Estimates for ideal, clean interfaces

| crystal | method | remark | work of separation [J/m²] |
|---|---|---|---|
| Ti2AlC(0001) (P6_3/mmc)/Ti2N(110) (P4_2/mnm) | surrogate r2SCAN+rVV10 | - | 3.43 |
| TiH2(112) (I4/mmm)/Ta2B(101) (I4/mcm) | surrogate r2SCAN+rVV10 | - | 3.74 |
| Al-ended Ti2AlC(0001)–Sn(100) interface | surrogate r2SCAN+rVV10 | this method has passed no lab check, and failed one on pairs that react | 1.51 |
| TaN(10-11) (P-62m)/Cu3TaS4(110) (P-43m) | surrogate r2SCAN+rVV10 | this method failed a lab check: work of separation | 1.39 |
| Hf5Ge3(0001) (P6_3/mcm)/La(0001) (P6_3/mmc) | surrogate r2SCAN+rVV10 | - | 2.45 |
| BaMg2P2(10-11) (P-3m1)/Ba2PdF6(111) (Cmce) | surrogate r2SCAN+rVV10 | - | 0.71 |
| SrTl(110) (Pm-3m)/Cd(10-11) (P6_3/mmc) | surrogate r2SCAN+rVV10 | - | 1.37 |
| ZrMo2(100) (Fd-3m)/CuTe(001) (Pmmn) | surrogate r2SCAN+rVV10 | - | 2.56 |